compound	method	remark	electron barrier from the first layer into the second [eV]
β-Al0.5Ga1.5O3/β-Al1.25Ga0.75O3 on β-AlGaO3(001)	an ML model of a dielectric-dependent hybrid+SOC	this method failed a lab check	0.79
interface of K0.5Ag0.5TaO3 with Sr0.5Pb0.5ZrO3, pseudomorphic on PbSn0.5Ti0.5O3(001)	an ML model of a dielectric-dependent hybrid+SOC	this method failed a lab check	1.42
interface of La0.5Bi0.5InO3 with SrSnO3, pseudomorphic on KTaO3(001)	an ML model of a dielectric-dependent hybrid+SOC	this method failed a lab check	-1.02
interface of β-Ga2O3 with β-AlGaO3, pseudomorphic on β-Al1.5In0.5O3(010)	an ML model of a dielectric-dependent hybrid+SOC	this method failed a lab check	1.10
NaTaO3/YInO3 on SrGeO3(001)	an ML model of a dielectric-dependent hybrid+SOC	this method failed a lab check	1.08
interface of β-AlIn0.5Ga0.5O3 with β-In0.5Ga1.5O3, pseudomorphic on β-Al0.5In0.25Ga1.25O3(001)	an ML model of a dielectric-dependent hybrid+SOC	this method failed a lab check	-0.43
KTa0.25Sb0.75O3/Ba0.5Pb0.5Sn0.25Ti0.75O3 on LaAlO3(001)	an ML model of a dielectric-dependent hybrid+SOC	this method failed a lab check	0.26
interface of CaSn0.5Ge0.5O3 with NaSbO3, pseudomorphic on NdInO3(001)	an ML model of a dielectric-dependent hybrid+SOC	this method failed a lab check	-1.40
interface of β-Al0.5Ga1.5O3 with β-Al0.5In0.5GaO3, pseudomorphic on β-Ga2O3(−201)	an ML model of a dielectric-dependent hybrid+SOC	this method failed a lab check	-0.24
β-AlGaO3/β-AlIn0.5Ga0.5O3 on β-Al0.75In0.25GaO3(−201)	an ML model of a dielectric-dependent hybrid+SOC	this method failed a lab check	-0.51
interface of Y0.5Bi0.5InO3 with Sr0.5Pb0.5Sn0.75Ti0.25O3, pseudomorphic on Ba0.5Pb0.5Hf0.25Sn0.75O3(001)	an ML model of a dielectric-dependent hybrid+SOC	this method failed a lab check	-0.40
SrZr0.5Ti0.5O3/KTaO3 on LaInO3(001)	an ML model of a dielectric-dependent hybrid+SOC	this method failed a lab check	-0.77
interface of LaYO3 with YScO3, pseudomorphic on SrZrO3(001)	an ML model of a dielectric-dependent hybrid+SOC	this method failed a lab check	-0.57
interface of PbHfO3 with YSc0.25In0.75O3, pseudomorphic on SrTiO3(001)	an ML model of a dielectric-dependent hybrid+SOC	this method failed a lab check	1.78
β-AlIn0.25Ga0.75O3/β-Al0.25In0.25Ga1.5O3 on β-Al0.75In0.25GaO3(001)	an ML model of a dielectric-dependent hybrid+SOC	this method failed a lab check	-0.52
interface of YGa0.75Lu0.25O3 with PbTiO3, pseudomorphic on Ba0.5Pb0.5TiO3(001)	an ML model of a dielectric-dependent hybrid+SOC	this method failed a lab check	-2.52
interface of Sr0.5Pb0.5Zr0.25Sn0.75O3 with PbZrO3, pseudomorphic on BaHf0.75Ti0.25O3(001)	an ML model of a dielectric-dependent hybrid+SOC	this method failed a lab check	-0.47
interface of K0.5Na0.5NbO3 with La0.5Y0.5ScO3, pseudomorphic on Ba0.5Ca0.5TiO3(001)	an ML model of a dielectric-dependent hybrid+SOC	this method failed a lab check	3.33
interface of PbZrO3 with KTaO3, pseudomorphic on KTaO3(001)	an ML model of a dielectric-dependent hybrid+SOC	this method failed a lab check	-0.34
KNb0.75Sb0.25O3/NaSbO3 on SrTiO3(001)	an ML model of a dielectric-dependent hybrid+SOC	this method failed a lab check	-0.47
interface of LaAl0.25Sc0.75O3 with KTa0.25Sb0.75O3, pseudomorphic on AgNbO3(001)	an ML model of a dielectric-dependent hybrid+SOC	this method failed a lab check	-3.62
interface of β-Al1.25In0.5Ga0.25O3 with β-Al0.5In0.5GaO3, pseudomorphic on β-Al0.75Ga1.25O3(010)	an ML model of a dielectric-dependent hybrid+SOC	this method failed a lab check	-0.52
interface of β-Al0.25In0.5Ga1.25O3 with β-In0.5Ga1.5O3, pseudomorphic on β-Ga2O3(010)	an ML model of a dielectric-dependent hybrid+SOC	this method failed a lab check	-0.20
interface of β-In0.25Ga1.75O3 with β-Al1.25Ga0.75O3, pseudomorphic on β-In0.25Ga1.75O3(−201)	an ML model of a dielectric-dependent hybrid+SOC	this method failed a lab check	0.98